Surrogate-model predictions

crystal	symmetry	system	functional	result
β-gallium oxide	C2/m	complex formed by a manganese interstitial and nitrogen substituting for oxygen (Mn_i–N_O)	ML-estimated HSE06	binding energy of the complex for N_O⁻¹ + Mn_i⁺² → (N_O-Mn_i)⁺¹ (energy released on pairing) 1.43 eV
m-hafnium oxide	-	complex formed by sulfur substituting for oxygen and lithium substituting for hafnium (S_O–Li_Hf)	ML-predicted HSE06	binding energy of the complex for Fermi level at the host's own trapped hole's level (energy released on pairing) 3.89 eV
quartz (silica)	P3_221	complex formed by a sodium interstitial and barium substituting for silicon (Na_i–Ba_Si)	estimated HSE06	binding energy of the complex for Ba_Si⁻¹ + Na_i⁺¹ → (Ba_Si-Na_i)⁰ (energy released on pairing) 1.92 eV
cuprite (cuprous oxide)	-	complex formed by an oxygen vacancy and carbon substituting for oxygen (V_O–C_O)	surrogate HSE06	binding energy of the complex for C_O⁻² + V_O⁰ → (C_O-V_O)⁻² (energy released on pairing) 0.14 eV
GaN (gallium nitride)	-	complex formed by indium substituting for gallium and copper substituting for gallium (In_Ga–Cu_Ga)	ML-predicted HSE06	binding energy of the complex for neutral defects (energy released on pairing) 0.04 eV
Si (silicon)	-	complex formed by a substitutional zinc impurity and a substitutional aluminum impurity (Zn_Si–Al_Si)	surrogate HSE06	binding energy of the complex for n-type limit, EF = Ec (energy released on pairing) -0.46 eV
α-quartz germanium dioxide	P3_121	complex formed by lithium substituting for germanium and arsenic substituting for oxygen (Li_Ge–As_O)	ML-predicted HSE06	binding energy of the complex for As_O⁺¹ + Li_Ge⁻¹ → (As_O-Li_Ge)⁰ (energy released on pairing) 5.37 eV
monoclinic ZrO2	P21/c	Y on Zr's site next to interstitial Cl	ML-predicted HSE06	binding energy of the complex for Y_Zr⁻¹ + Cl_i⁺¹ → (Y_Zr-Cl_i)⁰ (energy released on pairing) 0.58 eV
AlN (aluminum nitride)	-	complex formed by sodium substituting for aluminum and boron substituting for aluminum (Na_Al–B_Al)	ML-HSE06	binding energy of the complex for B_Al⁰ + Na_Al⁰ → (B_Al-Na_Al)⁰ (energy released on pairing) 0.9 eV
rutile tin dioxide	P4_2/mnm	complex formed by potassium substituting for tin and bromine substituting for oxygen (K_Sn–Br_O)	ML-HSE06	binding energy of the complex for Br_O⁺¹ + K_Sn⁰ → (Br_O-K_Sn)⁺¹ (energy released on pairing) 2.38 eV
ordered Hf0.5Zr0.5O2	Pc	complex formed by iron substituting for zirconium and calcium substituting for zirconium (Fe_Zr–Ca_Zr), an ordered alloy	ML-estimated HSE06	binding energy of the complex for Ca_Zr⁻² + Fe_Zr⁻¹ → (Ca_Zr-Fe_Zr)⁻³ (energy released on pairing) -0.16 eV
4H-silicon carbide	-	complex formed by ruthenium substituting for carbon and antisite carbon on the silicon sublattice (Ru_C–C_Si)	ML-estimated HSE06	binding energy of the complex for C_Si⁰ + Ru_C⁺¹ → (C_Si-Ru_C)⁺¹ (energy released on pairing) 2.32 eV